Neural-network predictions.

Calculations on vanadium on the yttrium site in strontium yttrium oxide (SrY2O4) (No. 227) with ML-HSE06 (remark: further charges may be stable) yield an ε(+1/0) − Ev of 2.71 eV.
With ML-r²SCAN with HSE06 band edges, we obtain for Ge on Tl's site in RbTlCO3 (C2/m) (remark: further charges may be stable) an ε(+1/0) − Ev of 2.71 eV.